A fitted model's guesses for real and hypothetical materials (not calculations).

ML-DFT-r2SCAN predicts that Ba on AlN(000-1) has an interfacial energy γ of 1.5 J m⁻². ML-DFT-r2SCAN gives Mo3Si on AlGaN2(10-10) an interfacial energy γ of 2.1 J m⁻².